# Approximate values from a learned model for real and hypothetical materials (not calculations)

We ran ML-HSE06 + SOC on the junction between Ga0.75Al0.25N and Ga0.875In0.125N grown on AlN(0001) (remark: this method failed a lab check) and found that its hole barrier from Al0.25Ga0.75N into In0.125Ga0.875N is -0.46 eV.
When the cubic SrN2O6 (100)/orthorhombic Sb2Se3 (100) interface is calculated with ML-r2SCAN+rVV10 with HSE06 band edges, the hole barrier from SrN2O6 into Sb2Se3 is -3.79 eV.
When Hf4Sr7BaO16 [P3m1] (T/K = 300) is calculated with ML-r²SCAN, the phonon thermal conductivity of the isotopically pure crystal is 2.77 W/m-K.
We ran ML-r²SCAN on Au7Ir14In22Mg24 [P-62m] and found that its E_f is -0.39 eV atom⁻¹.